| crystal | functional | remark | work of separation [J/m²] |
|---|---|---|---|
| Mg(0001)/TiO₂(110) (rutile structure) stack | ML-r2SCAN+rVV10 | this method failed a lab check | 2.04 |
| CuZn(110)/LaAlO₃(112̄0) (rhombohedral perovskite type) stack | ML-r2SCAN+rVV10 | this method failed a lab check | 0.97 |
| Ru(0001)/NaTaO₃(010) (orthorhombic perovskite type) stack | ML-r2SCAN+rVV10 | this method failed a lab check | 0.74 |
| Mg(0001)/Pd₂Si(101̄1) (Fe2P type) stack | ML-r2SCAN+rVV10 | this method failed a lab check | 2.18 |
| Pt(001)/B-terminated TiB₂(0001) (aluminium diboride type) stack | ML-r2SCAN+rVV10 | this method failed a lab check | 4.88 |
| Ni(001)/Sr₂TiO₄(001) (K2NiF4 type) stack | ML-r2SCAN+rVV10 | this method failed a lab check | 1.32 |
| RuAl(110)/O-terminated PtCoO₂(0001) (delafossite type) stack | ML-r2SCAN+rVV10 | this method failed a lab check | 3.56 |
| Ir(001) on LiTaO3(10−10) (lithium niobate structure) | ML-r2SCAN+rVV10 | this method failed a lab check | 1.53 |
| In(101) on Sb2O3(100) (valentinite structure) | ML-r2SCAN+rVV10 | this method failed a lab check | 0.24 |
| Al₃Sc(111)/ZrO₂(101) (tetragonal zirconia structure) stack | ML-r2SCAN+rVV10 | this method failed a lab check | 1.21 |
| Pd(111)/TiSi₂(010) (C49 structure) stack | ML-r2SCAN+rVV10 | this method failed a lab check | 4.34 |
| CoAl(110) on NiSi(011) (MnP structure) | ML-r2SCAN+rVV10 | this method failed a lab check | 3.26 |